# Approximate values from a learned model for real and hypothetical materials

We ran ML-r2SCAN with HSE06 band edges on TaPt3 on top of CdS(000-1) (remark: this method failed a lab check) and found that its n-type Schottky barrier height is 0.6 eV.

We ran ML-r2SCAN with HSE06 band edges on MgB2 on top of AlGaN2(10-10) (remark: this method failed a lab check) and found that its n-type Schottky barrier height is 2.0 eV.

When TiPt8 on top of ZnO(000-1) is calculated with ML-r2SCAN with HSE06 band edges (remark: this method failed a lab check), the n-type Schottky barrier height is 0.3 eV.

When TiAl2 on top of H-terminated diamond(110) is calculated with ML-r2SCAN with HSE06 band edges (remark: this method failed a lab check), the n-type Schottky barrier height is 4.9 eV.

We ran ML-r2SCAN with HSE06 band edges on Nb3Ir on top of InP(001) (remark: this method failed a lab check) and found that its n-type Schottky barrier height is 0.3 eV.

We ran ML-r2SCAN with HSE06 band edges on Ti3Pd5 on top of Si(110), with segregated P (remark: this method failed a lab check) and found that its n-type Schottky barrier height is 0.5 eV.

We ran ML-r2SCAN with HSE06 band edges on LaGa2 on top of SiGe(001) (remark: this method failed a lab check) and found that its n-type Schottky barrier height is 0.4 eV.

When LaCu2 on 3C-SiC(001) is calculated with ML-r2SCAN with HSE06 band edges (remark: this method failed a lab check), the n-type Schottky barrier height is 0.5 eV.

We ran ML-r2SCAN with HSE06 band edges on Gd5Si3 on top of AlGaN2(0001) (remark: this method failed a lab check; 4f levels left out) and found that its n-type Schottky barrier height is 0.7 eV.

We ran ML-r2SCAN with HSE06 band edges on ScNi2Ga on top of AlGaSb2(110) (remark: this method failed a lab check) and found that its n-type Schottky barrier height is 0.2 eV.

When Ta on top of AlGaN2(000-1) is calculated with ML-r2SCAN with HSE06 band edges (remark: this method failed a lab check), the n-type Schottky barrier height is 1.5 eV.

We ran ML-r2SCAN with HSE06 band edges on La2Sn5 on top of 4H-SiC(0001) (remark: this method failed a lab check) and found that its n-type Schottky barrier height is 1.3 eV.

We ran ML-r2SCAN with HSE06 band edges on PtSn on top of diamond(001) (remark: this method failed a lab check) and found that its n-type Schottky barrier height is 4.6 eV.

When ErGa3 on Si(111), with segregated N is calculated with ML-r2SCAN with HSE06 band edges (remark: this method failed a lab check; 4f levels left out), the n-type Schottky barrier height is 0.4 eV.

When ScNiGa2 on top of GaAs(001) is calculated with ML-r2SCAN with HSE06 band edges (remark: this method failed a lab check), the n-type Schottky barrier height is 0.4 eV.

When V2C on top of Si(110) is calculated with ML-r2SCAN with HSE06 band edges (remark: this method failed a lab check), the n-type Schottky barrier height is 0.5 eV.

When TiOs on top of 6H-SiC(000-1) is calculated with ML-r2SCAN with HSE06 band edges (remark: this method failed a lab check), the n-type Schottky barrier height is 1.5 eV.

When Ta5Si3 on top of diamond(001) is calculated with ML-r2SCAN with HSE06 band edges (remark: this method failed a lab check), the n-type Schottky barrier height is 4.2 eV.

We ran ML-r2SCAN with HSE06 band edges on ZrAl3 on top of ZnO(10-10) (remark: this method failed a lab check) and found that its n-type Schottky barrier height is -0.3 eV.

We ran ML-r2SCAN with HSE06 band edges on Nb3Pb on top of CdS(0001) (remark: this method failed a lab check) and found that its n-type Schottky barrier height is -0.1 eV.

When NbSi2 on H-terminated diamond(001) is calculated with ML-r2SCAN with HSE06 band edges (remark: this method failed a lab check), the n-type Schottky barrier height is 4.9 eV.

When ScCu2Ga on top of N-terminated diamond(001) is calculated with ML-r2SCAN with HSE06 band edges (remark: this method failed a lab check), the n-type Schottky barrier height is 3.5 eV.

We ran ML-r2SCAN with HSE06 band edges on V3Ge on top of InP(001) (remark: this method failed a lab check) and found that its n-type Schottky barrier height is 0.4 eV.

We ran ML-r2SCAN with HSE06 band edges on HfN on Si(001), with segregated Te (remark: this method failed a lab check) and found that its n-type Schottky barrier height is 0.4 eV.

When AuIn2 on top of diamond(001) is calculated with ML-r2SCAN with HSE06 band edges (remark: this method failed a lab check), the n-type Schottky barrier height is 4.5 eV.

When Ti3Pt on top of InAlP2(110) is calculated with ML-r2SCAN with HSE06 band edges (remark: this method failed a lab check), the n-type Schottky barrier height is 0.9 eV.

When CuSe2 on top of ZnO(000-1) is calculated with ML-r2SCAN with HSE06 band edges (remark: this method failed a lab check), the n-type Schottky barrier height is 1.7 eV.

When V2C on top of GaN(0001) is calculated with ML-r2SCAN with HSE06 band edges (remark: this method failed a lab check), the n-type Schottky barrier height is 0.5 eV.

When RhO2 on top of InP(001) is calculated with ML-r2SCAN with HSE06 band edges (remark: this method failed a lab check), the n-type Schottky barrier height is 0.5 eV.

We ran ML-r2SCAN with HSE06 band edges on LaPd3 on Si(001), with segregated Be (remark: this method failed a lab check) and found that its n-type Schottky barrier height is 0.5 eV.

We ran ML-r2SCAN with HSE06 band edges on YGa6 on top of 4H-SiC(000-1) (remark: this method failed a lab check) and found that its n-type Schottky barrier height is 2.5 eV.

When YRh2 on top of GaP(001) is calculated with ML-r2SCAN with HSE06 band edges (remark: this method failed a lab check), the n-type Schottky barrier height is 1.0 eV.